- Li2CdP2Se6 in P2_1/c: ML-r²SCAN+rVV10 shear modulus 15 GPa
- CaMg8Ti2Co2Au in P4/mbm: ML-r²SCAN shear modulus 35 GPa
- Nb-Al-La compound Nb6AlLa in Pm-3: ML-r²SCAN shear modulus 31 GPa
- gold indium silicide (Au8In2Si) in Cm: ML-r²SCAN shear modulus 19 GPa
- strontium manganese bromide (Sr5Mn2Br9) in P-1: ML-r²SCAN shear modulus 9 GPa
- dysprosium manganese copper phosphide (Dy2Mn3Cu9P7) in P-6: ML-r²SCAN shear modulus 60 GPa
- Ca2LaY5Po8 in C2/m: ML-r²SCAN+rVV10 shear modulus 25 GPa
- zirconium niobium gold carbide (ZrNbAuC) in R3m: ML-r²SCAN shear modulus 63 GPa
- Pt-Zn compound Pt7Zn12 in Pbam: ML-r²SCAN shear modulus 53 GPa
- TiNbMoAl3Ge3 in Fdd2: ML-r²SCAN shear modulus 100 GPa
- sodium magnesium rhodium hydride (NaMg2RhH8) in P-3m1: ML-r²SCAN shear modulus 27 GPa
- ordered LiHf1.5Zr0.5P3O12 in P2_1/c: ML-r²SCAN shear modulus 45 GPa
- indium niobium telluride (InNbTe2) in P-6m2: ML-r²SCAN+rVV10 shear modulus 22 GPa
- Mg-Ni-Al compound Mg2NiAl in P6_3/mmc: ML-r²SCAN shear modulus 50 GPa
- nickel gallium germanide (Ni4GaGe) in Pmc2_1: ML-r²SCAN+rVV10 shear modulus 70 GPa
- Hf4Sc2C2N5 in Pm: ML-r²SCAN shear modulus 153 GPa
- thallium copper zinc oxide (TlCuZn2O4) in I-42m: ML-r²SCAN shear modulus 29 GPa
- Sr6InSi2 in Immm: ML-r²SCAN shear modulus 17 GPa
- TlNb12Se16 in P-3: ML-r²SCAN+rVV10 shear modulus 58 GPa
- ordered Zr0.2Ti0.8 in P222_1: ML-r²SCAN shear modulus 40 GPa
- calcium yttrium aluminum oxide (CaY2AlO) in R3m: ML-r²SCAN shear modulus 50 GPa
- C17H14O6S in P-1: ML-r²SCAN+rVV10 shear modulus 6 GPa
- Ti-Al-V-Au compound Ti3Al2V15Au5 in C2/m: ML-r²SCAN shear modulus 68 GPa
- sodium mercury gallium selenide (NaHg2GaSe4) in Pna2_1: ML-r²SCAN shear modulus 12 GPa